Estimates, from a fitted model

For each compound: ML-estimated highest zone-center phonon frequency [cm-1]; ML-estimated compression modulus [GPa]
PrMgIr0.94Pt0.06 is 268 84
Ca11Si2N10 is 906 92
Al1.96Gd0.04O3 is 858 227
CsCSeO is 1848 13.8
SAgSr2 is 196 37.0
Tl2CuGeO4 is 786 51
K2Pd3S4 is 386 25.8
HfBiRh is 184 139